Neural-network predictions for materials that may not exist (not simulated directly).

PrPt8Bi2 (C2/m), (010) surface
functional: ML-DFT-r2SCAN
work function: 4.4 eV

(0 0 1) Sc₇In₃N₂ surface (#65)
functional: ML-DFT-r2SCAN
work function: 3.6 eV

(0001) SrLa₂Mg₉ surface (#166)
functional: ML-DFT-r2SCAN
work function: 2.8 eV

(2 1 0) YMg₅Au₆ surface (#10)
functional: ML-DFT-r2SCAN
work function: 3.8 eV